crystal & symmetry & functional & V$_d$ \\
\hline
W$_3$SO$_{12}$ & #44 & ML-r²SCAN shifted to the HSE06 gap & 16.5 \\
Fr$_2$KGdCl$_6$ & #225 & ML-r²SCAN+rVV10 shifted to the HSE06 gap & 56.5 \\
Ta$_2$Mo$_2$O$_{11}$ & #12 & ML-r²SCAN shifted to the HSE06 gap & 20.8 \\
NaInSiF$_6$ & #149 & ML-r²SCAN shifted to the HSE06 gap & 29.0 \\
PtSe2F & P-1 & ML-r²SCAN+rVV10 shifted to the HSE06 gap & 6.10 \\
AgSbF4 & I4/mcm & ML-r²SCAN shifted to the HSE06 gap & 28.3 \\
Mg$_4$Si$_7$O$_{18}$ & #66 & ML-r²SCAN shifted to the HSE06 gap & 83 \\
Fr$_3$GdF$_6$ & #87 & ML-r²SCAN shifted to the HSE06 gap+SOC & 79 \\
Rb$_2$CuTaS$_4$ & #70 & ML-r²SCAN+rVV10 shifted to the HSE06 gap & 14.0 \\
CuC$_6$O$_2$N$_6$H$_8$ & #12 & ML-r²SCAN+rVV10 shifted to the HSE06 gap & 39.0 \\
Al$_3$Sn$_2$F$_{17}$ & #5 & ML-r²SCAN shifted to the HSE06 gap+SOC & 87 \\
C4H14N2O11Ba2U & C2/c & ML-r²SCAN+rVV10 shifted to the HSE06 gap & 46.7 \\